SrSn0.5Ti0.5O3/SrTi0.75Ge0.25O3 on Sr0.5Ca0.5HfO3(001) by an ML model of a dielectric-dependent hybrid with spin–orbit coupling (remark: this method failed a lab check) → conduction band offset ΔE<sub>c</sub> (positive if lower in SrSn<sub>0.5</sub>Ti<sub>0.5</sub>O<sub>3</sub>) -1.05 eV
Ca<sub>2</sub>Zn<sub>8</sub>Se<sub>7</sub>S<sub>3</sub> (I4/mmm) by ML-r2SCAN → r2SCAN electronic dielectric constant 6.17
Ba<sub>0.5</sub>Pb<sub>0.5</sub>Hf<sub>0.5</sub>Ti<sub>0.5</sub>O<sub>3</sub>–CaHfO<sub>3</sub> heterointerface, strained to BaZrO<sub>3</sub> (001) by an ML model of a dielectric-dependent hybrid with spin–orbit coupling (remark: this method failed a lab check) → conduction band offset ΔE<sub>c</sub> (positive if lower in Ba<sub>0.5</sub>Pb<sub>0.5</sub>Hf<sub>0.5</sub>Ti<sub>0.5</sub>O<sub>3</sub>) 1.96 eV
ZnS (zinc monosulfide) (Pnma), (110) surface, from the bulk band edges by ML-r2SCAN → ionization potential 6.34 eV